Read every value below as a machine-learned estimate of what the stated method would give, not as a calculation or measurement. Some random noise has been added.

For the TiN(001)/anti-CdI2-structured Ta₂C(011̄2) stack with 8.8 atoms of carbon per square nanometre between the layers (remark: this method has passed no lab check, and failed one on pairs that react), the relaxed work of separation (cost per unit area of detaching the film, with the impurity on the more favourable face) at the ML-r2SCAN+rVV10 level of theory is 1.34 J/m².
This section concerns F on Ge's site next to Sr on Ge's site in zinc-blende SiGe (F-43m, an ordered alloy), whose binding energy (neutral pair from neutral constituents, positive means attraction) in ML-HSE06 hybrid DFT is 3.0 eV.
The value we adopt for the ML-r2SCAN meta-GGA impurity-modified work of separation of Zr-ended aluminium diboride-structured ZrB₂(0001) covered first with 1.2e15 magnesium atoms per square centimetre and then with Pd(111) (remark: not checked against measurements) is 2.87 J/m².
Using ML-r2SCAN+rVV10, we find that the relaxed work of separation for Sn(100) deposited over oxygen at 14.1 atoms per nm² on rock salt-structured LiF(001) (remark: this method failed a lab check: a work of adhesion's change between two substrates) is 0.4 J/m².
The entry for wolframite-structured ZnWO₄(010) coated with Pd(111), with nitrogen at an areal density of 2.9 nm^-2 at the boundary (remark: this method failed a lab check: a work of adhesion's change between two substrates) records the ML-r2SCAN+rVV10 relaxed separation work as about 0.7 J/m².
For the best-site segregation energy of a single vanadium interstitial at an interface site in the Hf₅Ge₃/Si(100) stack (remark: an idealized interface), ML-r2SCAN meta-GGA yields -2.5 eV.
The ML-r2SCAN meta-GGA number for the segregation energy (dopant energy at the best interface site minus that inside the semiconductor) of the Pt_i defect placed at the RhSi (FeSi type)-on-Si(100) interface (remark: an idealized interface) is -2.3 eV.
ML-HSE06 hybrid DFT predicts the complex binding energy for neutral pair from neutral constituents (positive if bound) for Cl(i)–H(S) in 2H-MoS2 (P6_3/mmc) to be 2.9 eV.
The binding energy E$_{b}$ for neutral defects (positive if bound) that ML-HSE06 hybrid DFT assigns to Ga on Si's site next to Nb on Si's site in diamond cubic Si (Fd-3m) is 0.8 eV.
Evaluating the best-site segregation energy for an interstitial nitrogen atom at the interface between K (bcc) and Si(111) (remark: an idealized interface) with ML-r2SCAN meta-GGA gives -1.4 eV.
Property: interfacial segregation energy (energy at the preferred interface site, taking the semiconductor interior as zero); system: an extra aluminum atom between lattice sites at the interface of Si(110) with an overlayer of GdSi₂ (remark: an idealized interface); ML-r2SCAN meta-GGA value: about -2.9 eV.
For the energy of segregation (dopant at the optimal interface site minus dopant in the semiconductor) of the titanium interstitial at the buried interface of Pt₂Sn₃-covered Si(110) (remark: an idealized interface), ML-r2SCAN meta-GGA yields -1.6 eV.
The ML-r2SCAN meta-GGA number for the interfacial work of separation (both surfaces relaxed, impurity retained by the one that binds it more strongly) of the Zn(0001)/CrB-structured NbB(111) boundary decorated with 3/4 ML of fluorine (remark: not checked against measurements) is 0.36 J/m².
Our ML-HSE06 hybrid DFT estimate of the binding energy for neutral pair from neutral constituents (energy cost of separating the pair) for a Te-for-As substitution neighboring a Ni interstitial in GaAs is -0.2 eV.
